# Values estimated by a neural network for real and hypothetical materials

We ran ML-r²SCAN on Mg₂SI₂ (R3̄m) and found that its r2SCAN band gap without spin-orbit coupling is 3.25 eV. When TiNbPt₂Pd₂Sn₂ (P4̄m2) is calculated with ML-r²SCAN, the total magnetic moment per atom is 0.000 μB/atom. We ran ML-r2SCAN shifted to the HSE06 gap+SOC on NaBa(BF₄)F₂ (P1) and found that its long-wavelength birefringence is 0.0113. We ran ML-r2SCAN+U on Sr₃Ni₈P₆I₂O₃₃ (Immm) and found that its elastic stiffness C13 is 61 GPa. We ran ML-r²SCAN on CaNb2Au3 (P4/mmm) and found that its reflectivity (633 nm) is 55.5 %. When C11H11NO5Zn (P21) is calculated with ML-r2SCAN+rVV10 shifted to the HSE06 gap, the long-wavelength birefringence is 0.166. When MgIn₂Cl₈ (C2/m) is calculated with ML-r²SCAN, the E_ZPE is 31.0 meV per atom. We ran ML-r²SCAN on SrBiO₂Cl (Cmcm) and found that its elastic stiffness C12 is 22 GPa. We ran ML-r²SCAN on CaPtAu (C2/m) and found that its product of bulk resistivity and mean free path (ρ0λ) along the optimal axis is 17.2 ×10⁻¹⁶ Ω m². We ran ML-r²SCAN on Ge₂Ag₂In (P4/mbm) and found that its hyperbolic bandwidth is 0.000 eV. We ran ML-r²SCAN on La2Au5In5 (Pmmm) and found that its interband ε2 at 1.25 eV is 30.0. We ran ML-r2SCAN+rVV10 on CrORe (Pmmn) and found that its spontaneous magnetization is 0.000 T.